Estimates for ideal, clean interfaces

When I4/mmm ZrH2(101) on P-421c Pd4S(100) is calculated with ML-r2SCAN+rVV10, the W_sep is 3.1 J m-2. We ran ML-r2SCAN+rVV10 on Co(111) [Fm-3m] on top of BaTe2(100) [I4/mcm] (remark: this method failed a lab check: work of separation) and found that its W_sep is 1.41 J m-2. When TbHg(110) [Pm-3m] on top of NdPt2(100) [Fd-3m] is calculated with ML-r2SCAN+rVV10, the W_sep is 2.91 J m-2. We ran ML-r2SCAN+rVV10 on Pm-3m Ni3Si(110) on I4/mcm Hf2Ge(211) and found that its W_sep is 4.36 J m-2. We ran ML-r2SCAN+rVV10 on P63/mmc Pt2Si3(0001) on Pnma NiSi(001) and found that its W_sep is 2.51 J m-2. We ran ML-r2SCAN+rVV10 on Ni(111) [Fm-3m] on top of SrMg2N2(0001) [P-3m1] (remark: this method failed a lab check: work of separation) and found that its W_sep is 1.61 J m-2. We ran ML-r2SCAN+rVV10 on the MoB2(10−14)/Ca(001) interface (remark: this method has passed no lab check, and failed one on pairs that react) and found that its W_sep is 2.33 J m-2. When Au(110) [Fm-3m] on top of K2Te(111) [Fm-3m] is calculated with ML-r2SCAN+rVV10 (remark: this method failed a lab check: work of separation), the W_sep is 0.77 J m-2. When Sr2Ru3O10(10-1) [C2/m] on top of IrGe(001) [Pnma] is calculated with ML-r2SCAN+rVV10, the W_sep is 2.03 J m-2. When AlInP2(100) [P-4m2] [zincblende (110)] on top of CaNb2O6(100) [Pbcn] is calculated with ML-r2SCAN+rVV10, the W_sep is 0.61 J m-2. We ran ML-r2SCAN+rVV10 on CuAu3(100) [Pm-3m] on top of Rb2Se(111) [Fm-3m] (remark: this method failed a lab check: work of separation) and found that its W_sep is 0.66 J m-2. When Pm-3m SrMnO3(110) on P-4m2 InGaSb2(100) [zincblende (110)] is calculated with ML-r2SCAN+rVV10, the W_sep is 1.03 J m-2. When LaTe(100) [Fm-3m] on top of Ti(10-11) [P6_3/mmc] is calculated with ML-r2SCAN+rVV10, the W_sep is 1.81 J m-2. We ran ML-r2SCAN+rVV10 on MoSi2(101) [I4/mmm] on top of FeAl6(100) [Cmcm] and found that its W_sep is 2.71 J m-2. We ran ML-r2SCAN+rVV10 on P63/mmc MoSe2(0001) on Fm-3m PbF2(111) and found that its W_sep is 0.26 J m-2. When ScAs(100) [Fm-3m] on top of TaN(11-20) [P-6m2] is calculated with ML-r2SCAN+rVV10, the W_sep is 2.14 J m-2. We ran ML-r2SCAN+rVV10 on the baddeleyite-type HfO2(−111)/K(110) interface (remark: this method failed a lab check: a work of adhesion's change between two substrates) and found that its W_sep is 0.64 J m-2. When YSi2(10-10) [P6/mmm] on top of VRh3(110) [Pm-3m] is calculated with ML-r2SCAN+rVV10, the W_sep is 4.67 J m-2. We ran ML-r2SCAN+rVV10 on ScAl3(111) [Pm-3m] on top of Ag2SeO4(001) [Fddd] (remark: this method failed a lab check: work of separation) and found that its W_sep is 5.14 J m-2. We ran ML-r2SCAN+rVV10 on W2C(101) [Pbcn] on top of NbP(101) [I4_1md] and found that its W_sep is 4.27 J m-2. We ran ML-r2SCAN+rVV10 on the Al-ended Ta2AlC(0001)/Bi(0001) interface (remark: this method has passed no lab check, and failed one on pairs that react) and found that its W_sep is 1.04 J m-2. We ran ML-r2SCAN+rVV10 on Ti(10-11) [P6_3/mmc] on top of Ba3Nb2O8(0001) [R-3m] (remark: this method failed a lab check: work of separation) and found that its W_sep is 1.28 J m-2. When Nb(110) [Im-3m] on top of TiTe2(0001) [P-3m1] is calculated with ML-r2SCAN+rVV10, the W_sep is 1.87 J m-2. We ran ML-r2SCAN+rVV10 on the ZnTiO3(10−14)/Na(110) interface (remark: this method failed a lab check: a work of adhesion's change between two substrates) and found that its W_sep is 1.15 J m-2. We ran ML-r2SCAN+rVV10 on ZrSe2(0001) [P-3m1] on top of InGaO3(0001) [P6_3/mmc] and found that its W_sep is 0.25 J m-2. We ran ML-r2SCAN+rVV10 on Fe2B(101) [I4/mcm] on top of NbAs(001) [I4_1md] and found that its W_sep is 4.51 J m-2. We ran ML-r2SCAN+rVV10 on I4/mcm W2B(001) on Fm-3m Na2S(111) (remark: this method failed a lab check: work of separation) and found that its W_sep is 0.79 J m-2. When CuTe(001) [Pmmn] on top of AgScSe2(10-10) [P-3m1] is calculated with ML-r2SCAN+rVV10 (remark: this method failed a lab check: work of separation), the W_sep is 0.34 J m-2. We ran ML-r2SCAN+rVV10 on the CaWO4(112)/La(111) interface (remark: this method failed a lab check: a work of adhesion's change between two substrates) and found that its W_sep is 1.18 J m-2. When P63/mmc Pm(0001) on 4H SiC(0001)A is calculated with ML-r2SCAN+rVV10 (remark: this method failed a lab check: work of separation), the W_sep is 4.33 J m-2. When the bixbyite-type In2O3(110)/CoAl(110) interface is calculated with ML-r2SCAN+rVV10 (remark: this method failed a lab check: a work of adhesion's change between two substrates), the W_sep is 2.06 J m-2. When YSi2(10-10) [P6/mmm] on top of RuGa2(001) [Fddd] is calculated with ML-r2SCAN+rVV10 (remark: this method failed a lab check: work of separation), the W_sep is 2.5 J m-2.